formula & space group & functional & effective mass (holes) [mₑ] \\
\hline
UVZnCuSiO$_8$ & Pc & ML-r2SCAN+U & 13.4 \\
Ho2Hf2Sc3Tl3S13 & R-3m & ML-DFT-r2SCAN & 0.68 \\
Na$_2$NiTiO$_4$ & C2/c & ML-r2SCAN+U & 3.5 \\
Ba2MgTiO5 & Ima2 & ML-DFT-r2SCAN & 1.93 \\
C$_{14}$H$_{11}$BrO$_3$ & P2$_1$ & ML-r2SCAN+rVV10 & 8.8 \\
SrPoO$_3$ & P2$_1$/m & ML-DFT-r2SCAN & 1.39 \\
CuH8C4O7 & P-1 & ML-r2SCAN+rVV10 & 14.4 \\
La$_6$TcBr$_{10}$ & P-1 & ML-r2SCAN+rVV10 & 2.58 \\